crystal, method, electron barrier [eV]
Ag(111)/Ca-ended orthorhombic perovskite-structured CaTiO3(010), ML-r2SCAN+rVV10 with HSE06 band edges, 1.53